1. ML MoS2 contacted by Cr(100): ML-r2SCAN+rVV10 W_ad (unrelaxed) 3.39 J/m^2
2. ML PbI2 contacted by Ta(110): ML-r2SCAN+rVV10 W_ad (unrelaxed) 2.30 J/m^2
3. ML PbI2 contacted by CoSi2(111): ML-r2SCAN+rVV10 W_ad (unrelaxed) 0.25 J/m^2
4. ML SnS contacted by Pb(110): ML-r2SCAN+rVV10 W_ad (unrelaxed) 0.48 J/m^2
5. ML MoSi2N4 contacted by Td-WTe2: ML-r2SCAN+rVV10 W_ad (unrelaxed) 0.26 J/m^2
6. ML BiOCl contacted by Pd(110): ML-r2SCAN+rVV10 W_ad (unrelaxed) 0.83 J/m^2
7. ML PtTe2 contacted by ZrTe2: ML-r2SCAN+rVV10 W_ad (unrelaxed) 0.26 J/m^2
8. ML WSSe (Se side down) contacted by Tl(0001): ML-r2SCAN+rVV10 W_ad (unrelaxed) 0.41 J/m^2
9. ML PtSe2 contacted by TiTe2: ML-r2SCAN+rVV10 W_ad (unrelaxed) 0.28 J/m^2
10. monolayer SnS2 on Ru(10-10): ML-r2SCAN+rVV10 W_ad (unrelaxed) 7.22 J/m^2
11. ML InSe contacted by Ru(10-11): ML-r2SCAN+rVV10 W_ad (unrelaxed) 3.56 J/m^2
12. monolayer antimonene on HfTe2: ML-r2SCAN+rVV10 W_ad (unrelaxed) 0.22 J/m^2